Estimates for ideal, clean interfaces

P4/mmm CoPt(001) on I4mm BaSrTi2O6(100) [perovskite (110)] / estimated r2SCAN+rVV10 (remark: this method failed a lab check: work of separation) / ideal work of separation: 1.59 J m-2
Fm-3m Ca(111)/Cmcm CsCuO(010) / estimated r2SCAN+rVV10 (remark: this method failed a lab check: work of separation) / ideal work of separation: 0.64 J m-2
P2/c InTaO4(110)/Ibam SiS2(010) / estimated r2SCAN+rVV10 / ideal work of separation: 0.35 J m-2
P63/mcm Ti5Si3(10-10) on Fd-3m C(110) / estimated r2SCAN+rVV10 (remark: this method failed a lab check: work of separation) / ideal work of separation: 5.88 J m-2
Pnma PtGe(011)/P4_2/mnm TaO2(110) / estimated r2SCAN+rVV10 / ideal work of separation: 1.14 J m-2
P-3m1 CaZn2As2(10-11)/R-3m LaCuO2(01-12) / estimated r2SCAN+rVV10 / ideal work of separation: 0.87 J m-2
Im-3m Mo(100) on Fm-3m PbSe(110) / estimated r2SCAN+rVV10 (remark: this method failed a lab check: work of separation) / ideal work of separation: 2.26 J m-2
P-62m Pd2Si(11-21) on I-42d AgGaTe2(110) / estimated r2SCAN+rVV10 (remark: this method failed a lab check: work of separation) / ideal work of separation: 1.11 J m-2
P4/mmm Sr2Nb5O9(001)/P-6m2 WC(11-20) / estimated r2SCAN+rVV10 / ideal work of separation: 2.04 J m-2
Cmce CoGe2(110) on P63/mmc Pm(0001) / estimated r2SCAN+rVV10 / ideal work of separation: 3.37 J m-2
R-3m CuFeO2(01-12)/Pm-3m BaZrO3(100) / estimated r2SCAN+rVV10 / ideal work of separation: 1.57 J m-2
P-6m2 MoP(10-11) on Fm-3m Ag(111) / estimated r2SCAN+rVV10 / ideal work of separation: 2.39 J m-2
P6_3/mmc Ta2AlC(0001)/P4bm Ba2TiSi2O8(110) / estimated r2SCAN+rVV10 (remark: this method failed a lab check: work of separation) / ideal work of separation: 2.35 J m-2
P6/mmm LaCu2(10-11)/P-6m2 WC(10-11) / estimated r2SCAN+rVV10 / ideal work of separation: 3.09 J m-2
Pm-3m Sc3InN(100) on R-3m Ca2AsI(0001) / estimated r2SCAN+rVV10 (remark: this method failed a lab check: work of separation) / ideal work of separation: 0.38 J m-2
P6/mmm LaGa2(10-12)/Cmcm ScSi(111) / estimated r2SCAN+rVV10 / ideal work of separation: 1.71 J m-2